Estimates, from a fitted model

# ML-estimated volume modulus [GPa]; ML-estimated total thermal conductivity [W/m·K]
KGa3S5, 27.0 1.76
MgSiSb2, 51 10.3
HoGaS3, 62 1.70
Fe2.57Ni0.43P, 166 6.2
B6TeMoO14, 37.9 2.92
Sc1.6Ho0.4BeIr5B2 (P4/mbm), 254 20.1
MnIr3S8, 137 9.0
Gd2B3, 115 18.9